Within ML-r2SCAN meta-GGA, the La-Hf-Al compound LaHfAl6 (space group No. 123) is found to have an absorptive part of the interband relative permittivity at 0.75 eV of 42.4.